| Compound | Theory | GB segregation free energy [eV] |
|---|---|---|
| Ga in the Cu matrix (T = 750 K) | ML-r²SCAN | -0.22 |
| Ba in Mo at 550 K | ML-r²SCAN | -2.55 |
| Mn in the Al matrix (T = 400 K) | ML-r²SCAN | -0.10 |
| Co in the Pd matrix (T = 750 K) | ML-r²SCAN | -0.17 |